crystal & space group & case & theory & remark & result \\
\hline
magnesium metagermanate & Cmcm & Cu_i defect & an ML model of the study of a defect (r2SCAN, against HSE06's band edges) & further charges may be stable & defect formation enthalpy at mid-gap EF under the growth conditions most favourable to the defect 3.61 eV \\
SrPbO3 & Pnma & interstitial H, in the growth that favours it most & ML-r2SCAN with HSE06 band edges & further charges may be stable & formation energy (EF = Eg/2) -0.17 eV \\
Bi3SbSe6 & R3m & Sb_Se defect, in the growth that favours it most & ML-r2SCAN+rVV10 with HSE06 band edges & further charges may be stable & formation energy (EF = Eg/2) 0.54 eV \\
Ag12Al11SbSe12S12 & P1 & S_Sb defect, in the growth that favours it most & ML-r2SCAN+rVV10 with HSE06 band edges & further charges may be stable & formation energy (EF = Eg/2) 1.54 eV \\
CdAlAsSe & R3m & N_Se defect & an ML model of the study of a defect (r2SCAN+rVV10, against HSE06's band edges, with one trapped carrier's self-interaction removed) & further charges may be stable & defect formation enthalpy at mid-gap EF under the growth conditions most favourable to the defect 2.80 eV \\
AlGeP & R3m & Dy_Al defect & an ML model of the study of a defect (r2SCAN, against HSE06's band edges) & further charges may be stable & defect formation enthalpy at mid-gap EF under the growth conditions most favourable to the defect 2.12 eV \\
Au2S3 & Fdd2 & Mn on Au's site, in the growth that favours it most & ML-r2SCAN with HSE06 band edges & further charges may be stable & formation energy (EF = Eg/2) 0.67 eV \\
BaGe(PO4)2 & C2/m & Sb_Ge defect, in the growth that favours it most & ML-r2SCAN with HSE06 band edges & further charges may be stable & formation energy (EF = Eg/2) 0.70 eV \\
SrMg(AsO4)F & C2/c & V_F defect, in the growth that favours it most & ML-r2SCAN with HSE06 band edges & further charges may be stable & formation energy (EF = Eg/2) 0.46 eV \\
ordered ZnTe0.25Se0.75 & R3m & Bi_Se defect, in the growth that favours it most & ML-r2SCAN+rVV10 with HSE06 band edges & further charges may be stable & formation energy (EF = Eg/2) 1.01 eV \\
Cu2CaSnSe2S2 & C2 & Cu_i defect & an ML model of the study of a defect (r2SCAN, against HSE06's band edges) & further charges may be stable & defect formation enthalpy at mid-gap EF under the growth conditions most favourable to the defect 0.83 eV \\
potassium magnesium arsenide K4MgAs2 & R-3m & Mg_K defect, in the growth that favours it most & ML-r2SCAN+rVV10 with HSE06 band edges & further charges may be stable & formation energy (EF = Eg/2) 0.42 eV \\